Approximate values from a learned model for possibly hypothetical materials (not calculations):

[ML-r2SCAN+D3] a-S0.41Ge0.3As0.16Si0.13 (remark: a learned potential made the glass): formation energy E_f = -0.2 eV per atom
[ML-r2SCAN+D3] amorphous As18Si67Te15 (remark: a learned potential made the glass): formation energy E_f = -0.1 eV per atom
[ML-r²SCAN] amorphous lanthanum silicon oxynitride (La0.71Si0.29O0.928N0.478) (remark: a learned potential made the glass): formation energy E_f = -2.7 eV per atom
[ML-r²SCAN] a-Al0.57Si0.28Mg0.11Ti0.04O1.6 (remark: a learned potential made the glass): formation energy E_f = -3.0 eV per atom
[ML-r²SCAN] Al17Si14.5Y4.4Mg4.4O47.7N11.9 glass (remark: a learned potential made the glass): formation energy E_f = -2.7 eV per atom
[ML-r2SCAN+D3] a-S0.48Te0.26As0.16Ge0.1 (remark: a learned potential made the glass): formation energy E_f = -0.1 eV per atom
[ML-r2SCAN+D3] a-Te0.59As0.21Se0.1Ga0.06Si0.04 (remark: a learned potential made the glass): formation energy E_f = 0.0 eV per atom
[ML-r2SCAN+D3] a-Se-Te (40 at.% Te, balance Se) (remark: a learned potential made the glass): formation energy E_f = 0.1 eV per atom
[ML-r²SCAN] amorphous silicon yttrium lanthanum oxynitride (Si0.63Y0.24La0.13O0.984N0.554) (remark: a learned potential made the glass): formation energy E_f = -2.5 eV per atom
[ML-r²SCAN] amorphous As67Al28La5 oxynitride with 36% N (remark: a learned potential made the glass): formation energy E_f = -1.7 eV per atom
[ML-r2SCAN+D3] a-Se0.81Te0.13Sb0.06 (remark: a learned potential made the glass): formation energy E_f = 0.1 eV per atom
[ML-r²SCAN] Si24.5La6.7Mg5.9O59.2N3.8 glass (remark: a learned potential made the glass): formation energy E_f = -2.9 eV per atom
[ML-r²SCAN] amorphous Se81Sr19 oxynitride with 22% N (remark: a learned potential made the glass): formation energy E_f = -1.5 eV per atom
[ML-r2SCAN+D3] amorphous Ge35Si6S59 (remark: a learned potential made the glass): formation energy E_f = -0.3 eV per atom
[ML-r²SCAN] a-Si0.5Sc0.31Al0.19O1.75 (remark: a learned potential made the glass): formation energy E_f = -3.2 eV per atom
[ML-r²SCAN] a-Si0.34Mg0.34Ti0.32O1.66 (remark: a learned potential made the glass): formation energy E_f = -3.0 eV per atom